Rough figures, taken from calculations and perturbed at random

Calculations on the Mg–Ca complex (Mg_Ga–Ca_Ga) in hexagonal gallium mononitride with approximate HSE06 yield a transition level above valence band (-1/-2) of 1.1 eV.

Calculations on the O–vacancy complex (O_i–V_Si) in zinc-blende SiGe (alloy with ordered site occupancy) with approximate HSE06 (remark: v_Si–O_i(0) can rearrange into a lower defect) yield a binding energy (positive if they attract) (Fermi level at the valence band's top) of 0.96 eV.

Calculations on P on Si's site next to Ti on Si's site in β-Si3N4 (space group P63/m) with approximate HSE06 (remark: some electrons of P_Si–Ti_Si(-4) may be the host's own; P_Si–Ti_Si(-4) may not be converged; some electrons of P_Si(-3) may be the host's own) yield a binding energy (positive if they attract) (P_Si(-3) + Ti_Si(-1) → P_Si–Ti_Si(-4)) of -1.15 eV.

Calculations on the Mg–Li complex (Mg_Zn–Li_Zn) in indium gallium zinc oxide (space group P2/m) (alloy with ordered site occupancy) with approximate HSE06 yield a transition level below conduction band (+1/0) of 2.79 eV.

With approximate HSE06, we obtain for the O–Si complex (O_i–Si_Hf) in polar orthorhombic hafnium(IV) oxide (space group Pca2_1) a transition level below conduction band (+1/0) of 4.36 eV.

With approximate HSE06, we obtain for N on C's site next to P on Si's site in 3C-SiC (space group F-43m) a binding energy (positive if they attract) (N_C(+1) + P_Si(+1) → N_C–P_Si(+2)) of -1.35 eV.

With approximate HSE06, we obtain for the K–B complex (K_i–B_Si) in quartz (silicon(IV) oxide) (space group P3_221) (remark: the host may rearrange around B_Si–K_i(-2); some electrons of B_Si–K_i(-2) may be the host's own; the host may rearrange around K_i(-1)) a binding energy (positive if they attract) (B_Si(-1) + K_i(-1) → B_Si–K_i(-2)) of -1.35 eV.

Calculations on the Al–Al complex (Al_Si–Al_Si) in c-elemental silicon with approximate HSE06 yield a transition level above valence band (0/-1) of 0.81 eV.